These calculated values have been blurred a little, so none is exact

approximate HSE06 gives one Mg atom in place of a host Hf atom in the first coordination shell of Li at an interstitial site in monoclinic HfO2 (remark: the host may rearrange around Mg_Hf–Li_i(+1)) an energy gain upon Mg_Hf(0) + Li_i(+1) → Mg_Hf–Li_i(+1) of 0.65 eV.
approximate HSE06 predicts that Ga on Hf's site next to Si on Hf's site in HfZrO4 [Pc] (an ordered alloy) (remark: some electrons of Ga_Hf–Si_Hf(-3) may be the host's own) has a distance of the -1/-3 level below the conduction band of 0.56 eV.
approximate HSE06 predicts that a Na interstitial beside Al substituting for Si in α-quartz SiO2 [P3221] (remark: the host may rearrange around Al_Si–Na_i(-2); some electrons of Al_Si–Na_i(-2) may be the host's own) has a 0/-2 thermodynamic level (from VBM) of 7.1 eV.
approximate HSE06 gives substitutional Al on the Si sublattice paired with interstitial Si in silicon (remark: Al_Si–Si_i(+1) has rearranged away from the named sites) a binding energy in the neutral charge state of 2.11 eV.
approximate r2SCAN gives Fe atom at an interstitial site with charge 0 in AlN (wurtzite, unpaired electrons: 2) (remark: 2 of the search's elastic bands or relaxations gave no result, which could hide a lower path) an energy barrier for diffusion (excluding formation) (within the (0 0 1) plane) of 1.25 eV.
approximate HSE06 predicts that nitrogen replacing a carbon atom next to a scandium atom occupying a silicon site in 4H-SiC [P63mc] has a charge-neutral pair binding energy of 4.04 eV.
approximate HSE06 predicts that a B atom occupying a Ga site paired with Cd at a Ga site in wurtzite GaN has an energy lowering upon pairing, B_Ga(0) + Cd_Ga(0) → B_Ga–Cd_Ga(0) of 0.89 eV.
approximate HSE06 predicts that Cl on the O sublattice and the V_Al defect on neighbouring sites in alpha-Al2O3 [R-3c] (remark: Cl_O–v_Al can rearrange into a lower defect) has a ε(0/-1) above the valence band maximum of 1.92 eV.